Properties predicted by machine learning for real and hypothetical materials:

We ran ML-r2SCAN with HSE06 band edges on a RhTe contact to Si (111), with segregated Ga (remark: this method failed a lab check) and found that its n-type SBH is 0.58 eV.